Estimates, from a fitted model

For each compound: ML-estimated band gap [eV]; ML-estimated volume per atom [Å³ per atom]
Cs₀.₆₆₅Ga₀.₅₇₁₅Yb₀.₀₆₃₅Ge₀.₃₆S₂: 2.84 28.6
Zn0.133Ni0.867O (Fm-3m): 3.85 9.28
Ce₂GeTe₀.₈₅W₀.₁₅O₄: 1.97 16.99
SrGa₃AgS₆: 3.01 22.2
NaYb(AsSe3)2: 1.09 25.3
RbSr₉BiTe₆Se₅: 1.82 33.6
SrZnGeS4: 3.44 23.6
Zn(YTe₂)₂: 0.97 32.0
K₃AsS₄: 3.07 28.0
KCrP₂Se₆: 1.26 25.8
ordered K₂BeSi₁.₅Ge₀.₅S₆: 3.43 23.7
LaAgZrS₄: 1.83 23.3
Na₂.₈Y₀.₈₂Nb₀.₁₈Cl₆: 3.18 25.2
cubic RbCl₀.₀₁Br₀.₉₉ (Pm3̄m, no. 221): 7.17 39.9
Al₀.₉₂Ga₁.₀₈Se₃: 2.63 24.7
Cd₀.₉₇Hg₀.₀₃Cl₂: 5.84 25.1
Be4Cr3Sb3Se2S14: 1.27 20.5
PrTiO₄: 3.26 12.46
Cu₁.₁₅₈Na₀.₇₇₂Zn₀.₉₈Si₁.₀₃Se₄: 2.36 22.7
orthorhombic K₂Mg₀.₀₅Mn₀.₉₅Se₂ (Ibam, no. 72): 2.67 30.4
K1.8Na0.2GeF6 (P-3m1): 8.29 14.31
Cu2CdGe0.9Te0.1Se4 (I-42m): 1.19 23.1
In₁.₉₄Zn₀.₀₆O₃: 3.53 12.86
RbBa₂Ta₃O₁₀: 3.65 15.05
tetragonal Cu₀.₉Ag₀.₁BS₂ (I4̄2d, no. 122): 3.52 14.51
CeNaP₂S₆: 2.37 22.7
GeSe₁.₀₄S₀.₉₆: 2.53 26.4
Ga₁.₇Sb₀.₃Te₀.₀₃: 0.71 22.6
Co(GeAs)3: 0.51 18.65
GdCoO₃: 1.27 10.54
EuTl2Se2 (Ibam): 1.23 30.6
tetragonal Cu₀.₆₇Ag₁.₃₃CdSnSe₄ (I4̄, no. 82): 0.91 26.2